Estimated by a model fitted to DFT

| Formula | Space group | System | Method | Remark | Result |
|---|---|---|---|---|---|
| alpha-GaN | - | Ge on the Ga sublattice paired with an extra Li atom between lattice sites at nearest-neighbour distance | ML-estimated HSE06 | - | complex binding energy for total charge +2 -0.48 eV |
| 4H-SiC | P63mc | W atom occupying a C site beside Ga substituting for C | ML-predicted HSE06 | - | complex binding energy, Ga_C(-1) + W_C(0) → Ga_C–W_C(-1) 0.23 eV |
| polar orthorhombic HfO2 | - | La at a site normally held by Hf immediately neighbouring one Lu atom in place of a host Hf atom | ML-estimated HSE06 | - | binding energy of the complex formed via La_Hf(+1) + Lu_Hf(-1) → La_Hf–Lu_Hf(0) 0.71 eV |
| wurtzite AlN | P63mc | Ga replacing an Al atom next to Na in place of one Al atom | estimated HSE06 | - | neutral-state association energy 0.07 eV |
| HfZrO4 | Pc | interstitial Ta diffusion, ordered ferroelectric, charge +3 | ML-r2SCAN | - | kinetic barrier to long-range diffusion 2.35 eV |
| Si2N2O | Cmc21 | 1NN complex of the K_Si substitutional defect with one B atom in place of a host Si atom | ML-predicted HSE06 | shallow levels aren't counted | thermodynamic -1/-2 level above the valence band 2.24 eV |
| Ge | Fd-3m | tellurium hopping via vacancies, diamond-cubic, on Ge's site, paired with a vacancy of Ge, charge +1 | ML-predicted HSE06 | - | activation energy for migration 1.25 eV |
| h-BN | - | Hf on B's site next to W on B's site | ML-estimated HSE06 | shallow levels aren't counted | ε(+1/0) − E_V 3.39 eV |
| monoclinic Ga2O3 | - | silver atom occupying a gallium site next to substitutional molybdenum on the gallium sublattice | surrogate HSE06 | - | defect-pair binding energy for Ag_Ga(0) + Mo_Ga(+2) → Ag_Ga–Mo_Ga(+2) 1.14 eV |
| monoclinic ZrO2 | P21/c | interstitial sodium beside substitutional silicon on the zirconium sublattice | ML-estimated HSE06 | shallow levels aren't counted | +1/-1 level, VBM-referenced 4.58 eV |
| zinc-blende AlAs | - | Cl_As-P_Al complex | surrogate HSE06 | shallow levels aren't counted | +1/0 charge-state transition energy above the VBM 1.47 eV |
| zinc-blende ZnTe | - | single Cu interstitial next to the Ta-on-Zn substitution | ML-HSE06 | - | binding energy of the complex formed via Ta_Zn(0) + Cu_i(-1) → Ta_Zn–Cu_i(-1) 0.51 eV |
| α-Al2O3 | - | Mg_Al-Nb_Al pair | ML-HSE06 | shallow levels aren't counted | (0/-1) level measured from the valence band maximum 5.53 eV |
| Ir | Fm-3m | W migration by the vacancy mechanism, fcc, on Ir's site, paired with a vacancy of Ir | ML-predicted r2SCAN | - | rate-limiting migration barrier 2.56 eV |
| rutile SnO2 | P42/mnm | F_i defect paired with Ge substituting for Sn at nearest-neighbour distance | ML-HSE06 | shallow levels aren't counted | position of the 0/-1 level above the VBM 1.24 eV |
| diamond cubic Si | Fd-3m | Ag on Si's site next to Pt on Si's site | ML-predicted HSE06 | - | binding energy for E_F pinned at the conduction band's bottom 1.39 eV |
| InGaAs2 | P-4m2 | interstitial silicon diffusion, ordered zinc-blende, charge 0 | estimated HSE06 | - | migration enthalpy 0.58 eV |
| α-quartz SiO2 | - | vacancy on the silicon site beside beryllium substituting for silicon | ML-estimated HSE06 | shallow levels aren't counted | E(-2/-4) − E_VBM 5.66 eV |
| rhombohedral LaAlO3 | - | nearest-neighbor pair of an Al atom at an interstitial site and I on the O site | surrogate HSE06 | shallow levels aren't counted | +1/0 thermodynamic level (from VBM) 5.32 eV |
| C | Fd-3m | Re on C's site next to Se on C's site | ML-predicted HSE06 | shallow levels aren't counted | thermodynamic charge transition level (0/-1) from the valence band 4.6 eV |
| beta-Si3N4 | - | complex of the Si vacancy and an extra, interstitial Mn atom | ML-predicted HSE06 | - | energy gain upon v_Si(0) + Mn_i(+2) → v_Si–Mn_i(+2) 4.19 eV |
| zinc-blende GaAs | - | complex of strontium at a gallium site and a N_i interstitial | surrogate HSE06 | - | charge-conserving binding energy for Sr_Ga(-1) + N_i(+1) → Sr_Ga–N_i(0) 0.8 eV |
| bixbyite Sc2O3 | - | vacancy-assisted C on O sites (with V_O) in charge state 0 | ML-estimated r2SCAN | - | migration barrier 2.02 eV |
| fcc Pt | - | mobile interstitial He | ML-r2SCAN | - | energy barrier for diffusion (excluding formation) 0.56 eV |
| ZnS | - | mobile interstitial W carrying total charge +4, zinc-blende | ML-estimated HSE06 | - | long-range migration barrier 1.52 eV |
| rutile TiO2 | P42/mnm | one Re atom in place of a host Ti atom adjacent to one Cu atom in an interstitial position | estimated HSE06 | - | binding energy (positive if they attract) (Re_Ti(+3) + Cu_i(+2) → Re_Ti–Cu_i(+5)) -0.16 eV |
| W | Im-3m | Cd on W moving with a neighbouring V_W, bcc | surrogate r2SCAN | - | hopping barrier for long-range diffusion 2.11 eV |
| crystalline InGaZnO4, with Ga and Zn ordered in rows | - | Fe on In's site next to interstitial N | ML-estimated HSE06 | shallow levels aren't counted | depth of the +1/0 level below the CBM 1.4 eV |
| Cu2O | Pn-3m | vacancy of Cu next to interstitial C | ML-estimated HSE06 | shallow levels aren't counted | ε(+1/0) referenced to the valence band edge 1.29 eV |
| bixbyite Y2O3 | - | F on O's site next to interstitial N | estimated HSE06 | shallow levels aren't counted | transition level above valence band (+3/+2) 1.45 eV |
| tetragonal GeO2 | - | Mg on the Ge sublattice directly beside a single Sn atom replacing Ge | ML-estimated HSE06 | - | binding energy (positive if they attract) (Fermi level at the valence band's top) 0.19 eV |
| MgO | Fm-3m | C on Mg's site next to interstitial vanadium (V, which isn't a vacancy) | ML-estimated HSE06 | shallow levels aren't counted | (-1/-2) CTL above the VBM 5.69 eV |